Within ML-r²SCAN+rVV10, the Rh(110)/1L ZrS$_2$ contact is found to have an energy per unit area to separate the interface into unrelaxed slabs of 2.4 J/m^2.

Within ML-r²SCAN+rVV10, the W(110)/1L MoS$_2$ contact is found to have an energy per unit area to separate the interface into unrelaxed slabs of 1.9 J/m^2.

Within ML-r²SCAN+rVV10, monolayer ZrS2 on Ag(100) is found to have an energy per unit area to separate the interface into unrelaxed slabs of 0.9 J/m^2.

the HfSiS/1L PbI$_2$ contact was studied in ML-r²SCAN+rVV10, where its energy per unit area to separate the interface into unrelaxed slabs equals 0.2 J/m^2.

the Pd(111)/1L SnS contact was studied in ML-r²SCAN+rVV10, where its energy per unit area to separate the interface into unrelaxed slabs equals 2.0 J/m^2.

the Sn(100)/1L SnS$_2$ contact was studied in ML-r²SCAN+rVV10, where its energy per unit area to separate the interface into unrelaxed slabs equals 0.4 J/m^2.

the In(001)/1L MoSe$_2$ contact was studied in ML-r²SCAN+rVV10, where its energy per unit area to separate the interface into unrelaxed slabs equals 0.4 J/m^2.

Within ML-r²SCAN+rVV10, the Al(110)/1L MoTe$_2$ contact is found to have an energy per unit area to separate the interface into unrelaxed slabs of 0.6 J/m^2.

the Cd(0001)/1L ZrS$_2$ contact was studied in ML-r²SCAN+rVV10, where its energy per unit area to separate the interface into unrelaxed slabs equals 0.6 J/m^2.

Within ML-r²SCAN+rVV10, monolayer SnSe on Ga(010) is found to have an energy per unit area to separate the interface into unrelaxed slabs of 1.0 J/m^2.

Within ML-r²SCAN+rVV10, the Ir(111)/1L WS$_2$ contact is found to have an energy per unit area to separate the interface into unrelaxed slabs of 1.2 J/m^2.

the Cu(100)/1L ZrS$_3$ contact was studied in ML-r²SCAN+rVV10, where its energy per unit area to separate the interface into unrelaxed slabs equals 2.1 J/m^2.

the Ir(110)/1L GeSe contact was studied in ML-r²SCAN+rVV10, where its energy per unit area to separate the interface into unrelaxed slabs equals 4.3 J/m^2.

the V(110)/1L ZrSe$_2$ contact was studied in ML-r²SCAN+rVV10, where its energy per unit area to separate the interface into unrelaxed slabs equals 2.5 J/m^2.

monolayer WS2 on graphite was studied in ML-r²SCAN+rVV10, where its energy per unit area to separate the interface into unrelaxed slabs equals 0.3 J/m^2.

Within ML-r²SCAN+rVV10, the Co(0001)/1L GeS contact is found to have an energy per unit area to separate the interface into unrelaxed slabs of 2.5 J/m^2.

Within ML-r²SCAN+rVV10, the NbN(100)/1L WSi$_2$N$_4$ contact is found to have an energy per unit area to separate the interface into unrelaxed slabs of 0.6 J/m^2.

the TiTe$_2$/1L α-In$_2$Se$_3$ (octahedral In down) contact was studied in ML-r²SCAN+rVV10, where its energy per unit area to separate the interface into unrelaxed slabs equals 0.3 J/m^2.

Within ML-r²SCAN+rVV10, monolayer BiOBr on Cu3Au(111) is found to have an energy per unit area to separate the interface into unrelaxed slabs of 0.4 J/m^2.

the NbS$_2$/1L MoS$_2$ contact was studied in ML-r²SCAN+rVV10, where its energy per unit area to separate the interface into unrelaxed slabs equals 0.3 J/m^2.

the Pd(100)/1L PtS$_2$ contact was studied in ML-r²SCAN+rVV10, where its energy per unit area to separate the interface into unrelaxed slabs equals 1.9 J/m^2.

the Pb(100)/1L Sb$_2$Te$_3$ contact was studied in ML-r²SCAN+rVV10, where its energy per unit area to separate the interface into unrelaxed slabs equals 0.4 J/m^2.

the Rh(110)/1L SnS contact was studied in ML-r²SCAN+rVV10, where its energy per unit area to separate the interface into unrelaxed slabs equals 3.7 J/m^2.

Within ML-r²SCAN+rVV10, the CoSi$_2$(111)/1L SnSe$_2$ contact is found to have an energy per unit area to separate the interface into unrelaxed slabs of 1.2 J/m^2.